Estimated by a model fitted to DFT

According to ML-predicted r2SCAN+rVV10, trigonal BaZnO2 (10-10) deposited on trigonal Te (10-10) has an interfacial work of separation of 0.7 J m⁻².
At the ML-predicted r2SCAN+rVV10 level, cubic CoAl (110) deposited on B2 TlCl (110) (remark: this method failed a lab check: work of separation) shows an interfacial work of separation of 0.7 J m⁻².
According to ML-predicted r2SCAN+rVV10, Fm-3m Au(110) on P3121 GaPO4(10-12) (remark: this method failed a lab check: work of separation) has an interfacial work of separation of 1 J m⁻².
According to ML-predicted r2SCAN+rVV10, hexagonal PtSb (10-10) deposited on cubic Ta3Al2C (110) has an interfacial work of separation of 3 J m⁻².
At the ML-predicted r2SCAN+rVV10 level, NaCl-type GdSb (100) deposited on orthorhombic Ag3Sn (001) shows an interfacial work of separation of 1.3 J m⁻².
At the ML-predicted r2SCAN+rVV10 level, L12 ScRh3 (100) deposited on tetragonal Cu2HgSiTe4 (001) (remark: this method failed a lab check: work of separation) shows an interfacial work of separation of 2.3 J m⁻².
At the ML-predicted r2SCAN+rVV10 level, Fm-3m YP(100) on Pnma ZrPtGe(101) shows an interfacial work of separation of 1.7 J m⁻².
According to ML-predicted r2SCAN+rVV10, hexagonal SrAg5 (10-10) deposited on hexagonal C (0001) has an interfacial work of separation of 0.6 J m⁻².
At the ML-predicted r2SCAN+rVV10 level, face-centered cubic Au (111) deposited on calcium ferrite-type SrIn2O4 (100) (remark: this method failed a lab check: work of separation) shows an interfacial work of separation of 1.3 J m⁻².
According to ML-predicted r2SCAN+rVV10, Pm-3m YMg(111) on Fm-3m Rh(111) has an interfacial work of separation of 3.9 J m⁻².
At the ML-predicted r2SCAN+rVV10 level, m-LaVO4 (010) deposited on trigonal SnSe2 (0001) shows an interfacial work of separation of 0.2 J m⁻².
At the ML-predicted r2SCAN+rVV10 level, Pbcn Rh2O3(010) on P63/mmc LiO(11-20) shows an interfacial work of separation of 2.3 J m⁻².
At the ML-predicted r2SCAN+rVV10 level, MAX-phase Zr2InN (0001) deposited on tetragonal Ni3P (101) shows an interfacial work of separation of 4.7 J m⁻².
According to ML-predicted r2SCAN+rVV10, P-4m2 Ga2AsP(100) [zincblende (110)] on Pm-3m SrMnO3(110) has an interfacial work of separation of 1.5 J m⁻².
According to ML-predicted r2SCAN+rVV10, Pm-3m BaMoO3(100) on Fm-3m Rh(100) has an interfacial work of separation of 2.7 J m⁻².
At the ML-predicted r2SCAN+rVV10 level, hexagonal Ti2InN (10-10) deposited on tetragonal TiAl (001) shows an interfacial work of separation of 2.6 J m⁻².
At the ML-predicted r2SCAN+rVV10 level, Co(0001) on MoN-ended MoN(11−20) (δ-MoN structure) (remark: this method has passed no lab check, and failed one on pairs that react) shows an interfacial work of separation of 3.5 J m⁻².
According to ML-predicted r2SCAN+rVV10, Pm-3m TmTl(110) on P63/mmc K3P(10-10) (remark: this method failed a lab check: work of separation) has an interfacial work of separation of 0.7 J m⁻².
At the ML-predicted r2SCAN+rVV10 level, rhombohedral RbTbSe2 (10-14) deposited on rhombohedral MgPdF6 (0001) shows an interfacial work of separation of 1.3 J m⁻².
At the ML-predicted r2SCAN+rVV10 level, P63/mmc Ta2AlC(0001) on I-42d CuInS2(103) (remark: this method failed a lab check: work of separation) shows an interfacial work of separation of 3.2 J m⁻².
At the ML-predicted r2SCAN+rVV10 level, cubic HfN (100) deposited on cubic TiIr3 (110) shows an interfacial work of separation of 3.7 J m⁻².
According to ML-predicted r2SCAN+rVV10, B2 NdCd (110) deposited on rhombohedral NaErS2 (10-14) (remark: this method failed a lab check: work of separation) has an interfacial work of separation of 1.2 J m⁻².
According to ML-predicted r2SCAN+rVV10, tetragonal WSi2 (110) deposited on B2 TlCl (100) (remark: this method failed a lab check: work of separation) has an interfacial work of separation of 0.9 J m⁻².
According to ML-predicted r2SCAN+rVV10, body-centered cubic Li (110) deposited on rhombohedral InGaZnO4 (11-20) (remark: this method failed a lab check: work of separation) has an interfacial work of separation of 2.6 J m⁻².
At the ML-predicted r2SCAN+rVV10 level, cubic LaTe (100) deposited on tetragonal Pt2Si (100) shows an interfacial work of separation of 2.1 J m⁻².
According to ML-predicted r2SCAN+rVV10, orthorhombic ZrGe2 (010) deposited on NaCl-type KI (100) (remark: this method failed a lab check: work of separation) has an interfacial work of separation of 0.3 J m⁻².
At the ML-predicted r2SCAN+rVV10 level, Pb(001) on VC(001) (rock salt structure) (remark: this method has passed no lab check, and failed one on pairs that react) shows an interfacial work of separation of 0.9 J m⁻².
At the ML-predicted r2SCAN+rVV10 level, cubic RuAl (111) deposited on hexagonal Sr (0001) shows an interfacial work of separation of 3 J m⁻².
According to ML-predicted r2SCAN+rVV10, hexagonal Mg (10-11) deposited on rhombohedral Ti8C5 (01-12) has an interfacial work of separation of 2.3 J m⁻².
According to ML-predicted r2SCAN+rVV10, P213 RhSi(110) on I-42d ZnSiAs2(110) (remark: this method failed a lab check: work of separation) has an interfacial work of separation of 1.4 J m⁻².
At the ML-predicted r2SCAN+rVV10 level, B2 TbZn (100) deposited on SiO2 (001) (P43212) (remark: this method failed a lab check: work of separation) shows an interfacial work of separation of 3.2 J m⁻².
According to ML-predicted r2SCAN+rVV10, cubic VH2 (111) deposited on tetragonal HfSiS (001) has an interfacial work of separation of 0.7 J m⁻².